Output of a DFT surrogate for known or invented materials:

We ran ML-r2SCAN with HSE06's shift on La0.58Si0.35As0.07 glass (remark: a learned potential made the glass; this method failed a lab check) and found that its estimated E_g (Tauc) is 2.18 eV. When the junction between AlAs1−xSbx (x = 0.3125) and AlxGa1−xSb (x = 0.0625), coherently strained to (001)-oriented InP is calculated with ML-HSE06 with spin–orbit coupling (remark: this method failed a lab check), the CBM of the second layer relative to the first layer is 0.17 eV.